Values estimated by a neural network for real and hypothetical materials

S18H17FP2O (space group P-1, no. 2) by ML-r²SCAN+rVV10 shifted to the HSE06 gap => direct absorption edge (α = 1 μm⁻¹) 4.1 eV
Al5NaSe8 (space group P-4, no. 81) by ML-r²SCAN shifted to the HSE06 gap => direct absorption edge (α = 1 μm⁻¹) 3.7 eV
Mg3Ga2S6 (space group R3) by ML-r²SCAN shifted to the HSE06 gap => direct absorption edge (α = 1 μm⁻¹) 3.5 eV
Ti6Y2B4O21 (space group C2, no. 5) by ML-r²SCAN shifted to the HSE06 gap => direct absorption edge (α = 1 μm⁻¹) 4.4 eV